Neural-network predictions for real and hypothetical materials (not simulated directly)

We ran an ML model of the study of adsorption in HSE06+D4 (starting from r2SCAN's structures) on the (010) facet of orthorhombic Li2Ge2O5 (lithium digermanate) (Ccc2) and found that its NH3 adsorption energy (HSE06+D4) is -1.03 eV.
We ran ML-r2SCAN+rVV10 on triclinic Nb4Gd4SiGe3N16 (P-1) and found that its predicted VBM–CBM gap is 1.92 eV.
When a TaNi2Ga/AlGaN2(0001) Schottky contact is calculated with ML-r2SCAN with HSE06 band edges (remark: this method failed a lab check), the Schottky barrier to the conduction band is 1.33 eV.
We ran ML-r2SCAN on orthorhombic Zr4Mg28Sb35N (Cmmm) and found that its resistivity ρ at 300 K is 86 μΩ·cm.